Within ML-r²SCAN+rVV10, Ag₂CdSiTe₃S [Cm, no. 8] is found to have an effective mass of electrons of 0.15 m₀.

AlIrO4 [P-421m] was studied in ML-r²SCAN, where its modulus of elasticity in shear equals 129 GPa.

Within ML-HSE, glassy SiO₂-TiO₂-Al₂O₃ (molar ratio 47.7:36:16.3) (remark: a learned potential made the glass) is found to have a predicted E_gap (incl. tail states) of 4.4 eV.

Ca₂TiGe₄O₁₂ [Pna2₁, no. 33] was studied in ML-r²SCAN, where its effective mass of electrons equals 3 m₀.

Within ML-r²SCAN, K₂LiGaAs₂ [Cmce, no. 64] (remark: without LO-TO splitting) is found to have a maximum zone-center phonon frequency (no LO-TO splitting) of 343 1/cm.

Within ML-r²SCAN+D3, glassy Te₅₈Ge₂₁Se₁₂As₉ (remark: a learned potential made the glass) is found to have a formation energy per atom of 0.0 eV/atom.

a film of B2 PrMg(110) on C-type Gd₂O₃(110) was studied in ML-r²SCAN+rVV10 with HSE06 band edges (remark: this method failed a lab check; 4f levels left out), where its electron injection barrier equals 0.9 eV.

Dilute-limit Y incorporation in carbon [P6₃/mmc, no. 194] was studied in ML-r²SCAN+rVV10, where its E_sol relative to the pure solute element equals 6.2 eV.

Ba₂Sb₂S₅ [P2₁/c, no. 14] was studied in ML-DD-RSH-CAM with spin-orbit coupling, where its predicted bandgap energy equals 2.6 eV.

Within ML-r²SCAN, amorphous Ni77La13Mg10 oxynitride with 50% N (remark: a learned potential made the glass) is found to have a zero-frequency dielectric constant of 17.

The P self-interstitial (Pᵢ) in BGa₂P₃ [Cc, no. 9] (under the most favorable growth conditions for the defect) was studied in ML-r²SCAN+rVV10 with HSE06 band edges (remark: further charges may be stable), where its formation energy ΔE_f with the Fermi level at the center of the bandgap equals 4.2 eV.

P63/mmc Zr(10-11) on F-43m BeS(111)B, fit 2 was studied in ML-r²SCAN+rVV10 with HSE06 band edges (remark: this method failed a lab check), where its electron injection barrier equals 1.2 eV.

Within ML-r²SCAN with hybrid band edges, an a-Ga₀.₆Hf₀.₄O₁.₂₄N₀.₃₁/SiGe stack (remark: a learned potential made the glass; this method failed a lab check) is found to have a conduction band step from SiGe to Ga₀.₆Hf₀.₄O₁.₂₄N₀.₃₁ of 0.8 eV.

Within ML-r²SCAN, Yb3Si5 on In2AsP(001) is found to have an areal energy density of the interface of 0.2 J/m^2.

Cu₂HgO₄ [I4₁/a, no. 88] was studied in ML-HSE, where its ε_inf equals 8.

Within ML-r²SCAN+U, WP₂O₆ [P3̄1m, no. 162] is found to have a formation energy per atom of -2.0 eV/atom.